Estimates, from a fitted model

# ML-estimated characteristic Debye temperature [K]; ML-estimated average volume per atom [Å³]; ML-estimated enthalpy of formation [eV/atom]; ML-estimated thermal conductivity [W/m·K]; ML-estimated incompressibility [GPa]
Ta0.05Mo0.95B2: 760 8.60 -0.42 66 300
Ti3Re3B4: 590 11.02 -0.81 35.5 293
ScCoAg4: 250 16.64 -0.07 31.7 111
Li0.16Ag0.84AlSe2: 210 23.7 -0.81 0.65 52
ZnBiIO (P4/nmm): 150 24.9 -0.94 4.48 38.5
Ho3I5 (Cmcm): 140 35.9 -1.44 0.86 21.4
Ba3Si2 (P4/mbm): 180 36.1 -0.46 0.91 28.1
Zr3Ge: 280 20.8 -0.62 9.5 112